K2CaCdSb2 [P-4m2], temperature: 300 / ML-r²SCAN+rVV10 / κL (avg., isotopically pure, 300 K, r2SCAN-BTE): 1.51 W/(m·K)
RbGaO2 [Pbca] / ML-rev-vdW-DF2 / E_f: -1.95 eV per atom
Sc2Se5O13 [P-1] / ML-HSE / estimated band gap: 4.72 eV
CoCO3 [Cmcm], (110) slab, from the bulk band edges / ML-r²SCAN+U / ionization energy: 7.00 eV
NiCu2Al6 [Immm], (001) slab / ML-r²SCAN / work function φ: 4.29 eV
amorphous Al60Sc25Sb15 oxide / ML-r²SCAN (remark: a learned potential made the glass) / formation energy: -3.01 eV per atom
CaPd3 [C222] / ML-r²SCAN+rVV10 / shear modulus: 37.4 GPa
Y3ScO6 [Cmc2_1] / ML-r²SCAN+U and HSE06 / total (electronic + ionic) dielectric constant: 15.1
lead on an AlGaN2 (000-1) substrate / ML-r²SCAN with HSE06 band edges (remark: this method failed a lab check) / electron barrier height: 2.77 eV
Zn0.9375Mg0.0625O/Ga0.125Al0.875N heterostructure, coherently strained to (10−10)-oriented GaN / ML-HSE06+SOC (remark: this method failed a lab check) / VBM of Mg0.0625Zn0.9375O relative to Al0.875Ga0.125N: 0.55 eV
amorphous Ga0.39Al0.06As0.14Sb0.18Te0.23 / ML-r²SCAN+D3 (remark: a learned potential made the glass) / estimated Eg (without band tails): 1.33 eV
Td-WTe2/monolayer WSi2N4 / ML-r²SCAN+rVV10 with HSE06 band edges (remark: this method failed a lab check) / electron barrier height: 1.58 eV
YPdBi [F-43m], hydrogen at an interstitial site / ML-DD-RSH-CAM (remark: further charges may be stable) / acceptor ionization energy (0/-): 0.00 eV
BeZn3S4 [P-43m] / ML-HSE / estimated band gap: 3.96 eV
MgGa2C2 [P-6] / ML-r²SCAN / shear modulus: 86 GPa
Ag7HgZrNb7O24 [R3], (21-31) slab / an ML model of the study of adsorption in HSE06 (starting from r²SCAN's structures) / DFT-HSE06 adsorption energy of atomic hydrogen: -0.46 eV
AuGa2 on an O-terminated diamond (100) substrate / ML-r²SCAN / areal energy density of the interface: -2.21 J/m²
MgP2 [I4_122], (321) slab / ML-r²SCAN+rVV10 / surface energy: 0.89 J/m²
cubic Mg3NF3 (100)/cubic scandium fluoride (110) junction, lattice match 3 / ML-r²SCAN+rVV10 with HSE06 band edges / VBM of Mg3NF3 relative to ScF3: 4.19 eV
La6Sn2TeS3 [P6/mmm] / ML-r²SCAN+rVV10 / shear modulus: 36.6 GPa
amorphous SiO2/HfO2 with an oxide layer of 50% Be and 50% V / ML-r²SCAN (remark: a learned potential made the glass; this method failed a lab check; the HfO2 is largely crystalline) / threshold-voltage change (ΔVTH): -0.007 V
rock-salt magnesium oxide (100)/cubic perovskite strontium germanate (110) junction / ML-r²SCAN+rVV10 (remark: this method failed a lab check) / work of separation (WoS): 0.65 J/m²
two-layer ZrHfS4 / ML-r²SCAN+rVV10 (remark: this method failed a lab check) / reversible work of separation per unit interface area: 0.274 J/m²
Lu3AlO6 [P2_1/m] / ML-r²SCAN+rVV10 (remark: without LO-TO splitting) / ω_max(Γ): 785 cm^-1